Estimated by a model fitted to DFT

[ML-predicted DFT-HSE06] monoclinic HfO₂ [#14], sulfur–potassium defect pair (S_O–Kᵢ): pair binding energy for neutral defects (positive if bound) = 0.38 eV
[ML-estimated DFT-HSE06] GaAs, tungsten–vacancy defect pair (W_Ga–V_Ga): pair binding energy for n-type limit, E_F = E_c (positive if bound) = 0.68 eV
[ML-estimated DFT-HSE06] GaN, magnesium–antimony defect pair (Mg_Ga–Sb_Ga): pair binding energy for (Mg_Ga-Sb_Ga)• from Mg_Ga′ + Sb_Ga•• (positive if bound) = 0.9 eV
[ML-DFT-HSE06] beta-Ga₂O₃ [#12], beryllium–tantalum defect pair (Be_Ga–Ta_Ga): pair binding energy for neutral defects (positive if bound) = 3.24 eV
[surrogate DFT-HSE06] alpha-Al2O3 [R-3c], Re on Al's site next to Ti on Al's site: pair binding energy for (Re_Al-Ti_Al)• from Re_Al• + Ti_Al× (positive if bound) = 0.35 eV
[ML-predicted DFT-HSE06] rutile SnO₂, boron–calcium defect pair (B_Sn–Ca_Sn): pair binding energy for (B_Sn-Ca_Sn)′′ from B_Sn′ + Ca_Sn′ (positive if bound) = 0.77 eV
[estimated DFT-HSE06] 3C-SiC [F-43m], Al on Si's site next to Bi on Si's site: pair binding energy for (Al_Si-Bi_Si)× from Al_Si′ + Bi_Si• (positive if bound) = 0.45 eV
[surrogate DFT-HSE06] cubic BN [#216], aluminum–germanium defect pair (Al_B–Ge_B): pair binding energy for E_F = E_v + E_g/2 (positive if bound) = -0.23 eV
[ML-estimated DFT-HSE06] AlN, silicon–zinc defect pair (Si_Al–Zn_Al): pair binding energy for E_F = E_v + E_g/2 (positive if bound) = 0.64 eV
[ML-DFT-HSE06] InGaZnO4 [P2/m], Ta on In's site next to Zn on Ga's site, an ordered alloy: pair binding energy for E_F = E_v + E_g/2 (positive if bound) = 0.68 eV
[surrogate DFT-HSE06] zinc-blende Si₀.₅Ge₀.₅ [#216], carbon–sulfur defect pair (C_Si–S_Ge), alloy in an ordered configuration: pair binding energy for E_F = E_v + E_g/2 (positive if bound) = 0.5 eV
[ML-estimated DFT-HSE06] anatase TiO₂, chromium–sodium defect pair (Crᵢ–Naᵢ): pair binding energy for neutral defects (positive if bound) = 0.13 eV
[ML-DFT-HSE06] CuAu-I ordered In₀.₅Ga₀.₅As [#115], nickel–strontium defect pair (Ni_Ga–Sr_In), alloy in an ordered configuration: pair binding energy for (Ni_Ga-Sr_In)′ from Ni_Ga′ + Sr_In′ + h⁺ (positive if bound) = -0.01 eV
[ML-predicted DFT-HSE06] Si, indium–potassium defect pair (In_Si–Kᵢ): pair binding energy for n-type limit, E_F = E_c (positive if bound) = 0.61 eV
[surrogate DFT-HSE06] ZnO, silver–scandium defect pair (Ag_Zn–Sc_Zn): pair binding energy for neutral defects (positive if bound) = 1.97 eV
[surrogate DFT-HSE06] HfZrO4 [Pc], W on Hf's site next to interstitial Co, an ordered alloy: pair binding energy for (W_Hf-Coᵢ)•••• from W_Hf•• + Coᵢ•• (positive if bound) = -0.39 eV
[surrogate DFT-HSE06] wurtzite BeO [#186], arsenic–cadmium defect pair (As_O–Cd_Be): pair binding energy for (As_O-Cd_Be)′′′ from As_O′ + Cd_Be′′ (positive if bound) = 0 eV
[surrogate DFT-HSE06] tungstenite (WS₂) [#194], magnesium–oxygen defect pair (Mg_W–O_S): pair binding energy for E_F = E_v + E_g/2 (positive if bound) = 0.67 eV
[ML-predicted DFT-HSE06] MgO, yttrium–magnesium defect pair (Y_Mg–Mgᵢ): pair binding energy for (Y_Mg-Mgᵢ)•• from Y_Mg• + Mgᵢ• (positive if bound) = -0.31 eV
[ML-DFT-HSE06] Ge, lithium–manganese defect pair (Liᵢ–Mnᵢ): pair binding energy for n-type limit, E_F = E_c (positive if bound) = 0.38 eV
[ML-predicted DFT-HSE06] alpha-quartz SiO2 [P3221], Be on Si's site next to S on O's site: pair binding energy for (Be_Si-S_O)•• from Be_Si• + S_O• (positive if bound) = 6.13 eV
[ML-predicted DFT-HSE06] sinoite (Si₂N₂O), yttrium–hydrogen defect pair (Y_Si–Hᵢ): pair binding energy for (Y_Si-Hᵢ)• from Y_Si× + Hᵢ• (positive if bound) = 1.08 eV
[ML-DFT-HSE06] molybdenite (MoS₂) [#194], carbon–strontium defect pair (C_Mo–Sr_Mo): pair binding energy for neutral defects (positive if bound) = 1.8 eV
[ML-predicted DFT-HSE06] zinc-blende InP [F-43m], C on In's site next to interstitial Na: pair binding energy for (C_In-Naᵢ)•• from C_In• + Naᵢ• (positive if bound) = -0.1 eV